CaPd6CdC(111) surface in P4mm, No. 99; ML-r2SCAN; surface energy: 1.3 J/m2
β-Ga2O3/β-Al1.5Ga0.5O3 grown on β-Al0.25In0.25Ga1.5O3(010); an ML model of a dielectric-dependent hybrid + spin-orbit coupling (remark: this method failed a lab check); electron barrier from the first layer into the second: 1.4 eV
bcc columbium, isolated Sn impurity; ML-r2SCAN; heat of solution from its element: -0.8 eV
CsRbAl2Te4 in I4/mcm; ML-r2SCAN; electronic permittivity by r2SCAN: 5.1